Estimates, from a fitted model

For each compound: ML-estimated elastic constant C12 [GPa]; ML-estimated Debye temperature [kelvin]; ML-estimated room-temperature thermal conductivity [W/(m K)]; ML-estimated compression modulus [GPa]; ML-estimated formation enthalpy [eV/atom]
In0.2Ga0.8P, 57 410 20.0 82 -0.48
Ag2 O6 Pb1, 90 260 4.96 97 -0.32
Bi2 O9 Si3, 16 390 2.41 56 -2.48
Co1.95F6Ni0.05, 6.8 360 3.80 26.4 -2.13
Yb2Bi, 16 160 1.42 41.5 -0.85
Ti0.37V0.63, 110 300 14.7 134 -0.03
Fe1 O4 Yb2 (Fd-3m), 100 370 4.39 144 -3.04
Ga0.79Ni0.21, 46 330 28.4 91 -0.27